Pt$_3$Sn(111) on antifluorite-type Na$_2$O(111) by ML-r²SCAN+rVV10 (remark: this method failed a lab check) -> work of separation 0.80 J m-2
La(001) on VSi-terminated A15-type V$_3$Si(001) by ML-r²SCAN+rVV10 (remark: this method failed a lab check) -> work of separation 2.77 J m-2
Cu(001) on Ti-terminated 211 MAX-type Ti$_2$AlC(0001) by ML-r²SCAN+rVV10 (remark: this method failed a lab check) -> work of separation 4.32 J m-2
Ta(110) on MoN(10−11) (δ-MoN structure) by ML-r²SCAN+rVV10 (remark: this method failed a lab check) -> work of separation 4.90 J m-2
Pd(001) on C40-type TaSi$_2$(0001) by ML-r²SCAN+rVV10 (remark: this method failed a lab check) -> work of separation 4.97 J m-2
Sr(001) on GaN(11−20) (wurtzite structure) by ML-r²SCAN+rVV10 (remark: this method failed a lab check) -> work of separation 1.48 J m-2
Ni(111) on FeSi-type CoSi(110) by ML-r²SCAN+rVV10 (remark: this method failed a lab check) -> work of separation 3.91 J m-2
Cd(0001) on TiSi-terminated Mn5Si3-type Ti$_5$Si$_3$(10$\bar{1}$1) by ML-r²SCAN+rVV10 (remark: this method failed a lab check) -> work of separation 1.89 J m-2
RuAl(110) on Ti-terminated 312 MAX-type Ti$_3$AlC$_2$(0001) by ML-r²SCAN+rVV10 (remark: this method failed a lab check) -> work of separation 4.98 J m-2
Cr(110) on OsB2(210) (ruthenium diboride structure) by ML-r²SCAN+rVV10 (remark: this method failed a lab check) -> work of separation 4.16 J m-2
Sb(0001) on FeB-type TiB(101) by ML-r²SCAN+rVV10 (remark: this method failed a lab check) -> work of separation 1.59 J m-2
Zr(0001) on La-terminated X1 oxyorthosilicate-type La$_2$SiO$_5$(010) by ML-r²SCAN+rVV10 (remark: this method failed a lab check) -> work of separation 1.66 J m-2
Pd(001) on Zr-terminated aluminium diboride-type ZrB$_2$(0001) by ML-r²SCAN+rVV10 (remark: this method failed a lab check) -> work of separation 5.61 J m-2
Cu(001) on anti-anatase-type Mo$_2$N(101) by ML-r²SCAN+rVV10 (remark: this method failed a lab check) -> work of separation 2.96 J m-2
Os(0001) on α-MoB-type MoB(112) by ML-r²SCAN+rVV10 (remark: this method failed a lab check) -> work of separation 5.06 J m-2
Cu(111) on bixbyite-type Y$_2$O$_3$(110) by ML-r²SCAN+rVV10 (remark: this method failed a lab check) -> work of separation 1.12 J m-2
RuAl(110) on V2C(111) (ζ-Fe2N structure) by ML-r²SCAN+rVV10 (remark: this method failed a lab check) -> work of separation 3.91 J m-2
Fe(110) on zabuyelite-type Li$_2$CO$_3$(001) by ML-r²SCAN+rVV10 (remark: this method failed a lab check) -> work of separation 0.48 J m-2
Cu(001) on Mo2N(001) (anti-anatase structure) by ML-r²SCAN+rVV10 (remark: this method failed a lab check) -> work of separation 3.02 J m-2
TiN(001) on B-terminated CuAl2-type W$_2$B(001) by ML-r²SCAN+rVV10 (remark: this method failed a lab check) -> work of separation 2.18 J m-2
Ce(001) on Ti-terminated tetragonal perovskite-type PbTiO$_3$(100) by ML-r²SCAN+rVV10 (remark: this method failed a lab check) -> work of separation 2.46 J m-2
Ni(001) on fluorite-type CeO$_2$(110) by ML-r²SCAN+rVV10 (remark: this method failed a lab check) -> work of separation 2.05 J m-2
Rh(001) on FeB-type TiB(210) by ML-r²SCAN+rVV10 (remark: this method failed a lab check) -> work of separation 5.47 J m-2
TiN(001) on MnP-type NiGe(011) by ML-r²SCAN+rVV10 (remark: this method failed a lab check) -> work of separation 1.39 J m-2
La(001) on Na2O(111) (antifluorite structure) by ML-r²SCAN+rVV10 (remark: this method failed a lab check) -> work of separation 0.78 J m-2
Os(0001) on V-terminated 211 MAX-type V$_2$AlC(0001) by ML-r²SCAN+rVV10 (remark: this method failed a lab check) -> work of separation 6.35 J m-2
Sr(001) on δ-MoN-type MoN(10$\bar{1}$1) by ML-r²SCAN+rVV10 (remark: this method failed a lab check) -> work of separation 1.97 J m-2
Tl(0001) on berlinite-type AlPO$_4$(10$\bar{1}$2) by ML-r²SCAN+rVV10 (remark: this method failed a lab check) -> work of separation 0.24 J m-2
La(111) on Ta-terminated ε-Fe2N-type Ta$_2$N(10$\bar{1}$1) by ML-r²SCAN+rVV10 (remark: this method failed a lab check) -> work of separation 3.25 J m-2
W(110) on Sr-ended SrSnO3(010) (orthorhombic perovskite structure) by ML-r²SCAN+rVV10 (remark: this method failed a lab check) -> work of separation 1.22 J m-2
NiAl(110) on sinoite-type Si$_2$N$_2$O(110) by ML-r²SCAN+rVV10 (remark: this method failed a lab check) -> work of separation 1.73 J m-2
Re(0001) on α-MoB-type WB(110) by ML-r²SCAN+rVV10 (remark: this method failed a lab check) -> work of separation 4.81 J m-2